{"compound": "intermetallic ScCu5", "space_group": "Pmmm", "method": "ML-r2SCAN meta-GGA", "shear modulus [GPa]": 47}
{"compound": "La2OS", "space_group": "R-3m", "method": "ML-DFT (PBEsol)", "shear modulus [GPa]": 49}
{"compound": "Au8Ge7P9", "space_group": "Pc", "method": "ML-r2SCAN meta-GGA", "shear modulus [GPa]": 40}
{"compound": "Li4Ag2SeTe2", "space_group": "P-3m1", "method": "ML-r2SCAN+D4", "shear modulus [GPa]": 17}
{"compound": "PdSi4Sn4", "space_group": "P1", "method": "ML-r2SCAN meta-GGA", "shear modulus [GPa]": 35}
{"compound": "Y3ScGa4Au8", "space_group": "R-3m", "method": "ML-r2SCAN meta-GGA", "shear modulus [GPa]": 24}
{"compound": "Ra3SrSi2O8", "space_group": "P-3m1", "method": "ML-r2SCAN meta-GGA", "shear modulus [GPa]": 40}
{"compound": "indium thorium chloride In3ThCl7", "space_group": "Cm", "method": "ML-r2SCAN+rVV10", "shear modulus [GPa]": 7}